formula	symmetry	method	remark	highest zone-center phonon frequency [cm⁻¹]
Tl3Bi2ScTe6	C2/m	ML-r²SCAN+rVV10	without LO-TO splitting	178
orthorhombic As1 In1 Te3 Zn3	Pmm2, No. 25	ML-r²SCAN+rVV10	without LO-TO splitting	223
K2C2Se7	C2/c	ML-r²SCAN+rVV10	without LO-TO splitting	759
NaCuZrS3	Pnma	ML-r²SCAN+rVV10	without LO-TO splitting	350
orthorhombic Nb1 P1 Sc1	Pnma, No. 62	ML-DFT-r2SCAN	without LO-TO splitting	371
Ra2Cu2CoO2Se2	I4/mmm	ML-DFT-r2SCAN	without LO-TO splitting	424
trigonal TeH8C4N2	P-3m1, No. 164	ML-DFT-r2SCAN	without LO-TO splitting	3426
YInTeO6	P-31c	ML-DFT-r2SCAN	without LO-TO splitting	722
rhombohedral Ba1 K1 Mo1 Nb1 O6	R3m, No. 160	ML-DFT-r2SCAN	without LO-TO splitting	786
orthorhombic B1 Ba3 O12 P3	Ibca, No. 73	ML-r²SCANh	without LO-TO splitting	1253
monoclinic Ca2 Mg3 O6 Sn1	C2/m, No. 12	ML-r²SCAN0	without LO-TO splitting	572
orthorhombic Cu1 Te2 Y1	Fmmm, No. 69	ML-r²SCAN+rVV10	without LO-TO splitting	188
cubic Cr1 F6 Na1 Rb2	Fm-3m, No. 225	ML-r²SCAN+U	without LO-TO splitting	552
cubic zirconium pyrovanadate	Pa-3, No. 205	ML-DFT-r2SCAN	without LO-TO splitting	1054
triclinic Br1 Mn1 O6 Se2 Sm1	P-1, No. 2	ML-r²SCAN+U	without LO-TO splitting	846
rhombohedral Cs1 La1 Se2	R-3m, No. 166	ML-r²SCAN+rVV10	without LO-TO splitting	167